Estimates from a network trained on simulations for possibly hypothetical materials:

Hf3Ir2AgAl3 (space group P-6m2)
functional: ML-r²SCAN
cohesive energy of the solid: 5.95 eV per atom

CaLa₃₁ScCo₃ intermetallic (space group Pm-3n, No. 223)
functional: ML-r²SCAN
cohesive energy of the solid: 3.92 eV per atom

YTi31C32 (space group Pmm2)
functional: ML-r²SCAN
cohesive energy of the solid: 7.05 eV per atom

K2 Na4 O7 Si2 (space group P4₂/m, No. 84)
functional: ML-r²SCAN
cohesive energy of the solid: 4.70 eV per atom

strontium lanthanum oxide (Sr₃LaO₄) (space group P4/nmm, No. 129)
functional: ML-r²SCAN
cohesive energy of the solid: 5.60 eV per atom

TaNb₁₄Mo intermetallic (space group P4/mmm, No. 123)
functional: ML-r²SCAN
cohesive energy of the solid: 6.50 eV per atom

Sr2NiRhTe2 (space group P-4m2)
functional: ML-r²SCAN
cohesive energy of the solid: 3.97 eV per atom

Mg21Sc2Cu3Pd6 (space group P1)
functional: ML-r²SCAN
cohesive energy of the solid: 2.83 eV per atom

S1 Te1 Zr1 (space group P2₁/m, No. 11)
functional: ML-r2SCAN+rVV10
cohesive energy of the solid: 5.24 eV per atom

BiNi intermetallic (space group Fm-3m, No. 225)
functional: ML-r²SCAN
cohesive energy of the solid: 3.27 eV per atom

Mg3TeO6 (space group P21/c)
functional: ML-r2SCAN+rVV10
cohesive energy of the solid: 4.84 eV per atom

GeHfMoS4 (space group Imma)
functional: ML-r²SCAN
cohesive energy of the solid: 4.99 eV per atom

Ti3InTaRu (space group P-3m1)
functional: ML-r²SCAN
cohesive energy of the solid: 5.41 eV per atom

Ga3 Ge4 La1 Pt2 Ti1 (space group I4/mmm, No. 139)
functional: ML-r²SCAN
cohesive energy of the solid: 4.58 eV per atom

Rb3Ba2SrV3O12 (space group Pnma)
functional: ML-r²SCAN
cohesive energy of the solid: 5.52 eV per atom

chromium telluride (Cr₇Te₈) (space group C2/m, No. 12)
functional: ML-r²SCAN
cohesive energy of the solid: 3.25 eV per atom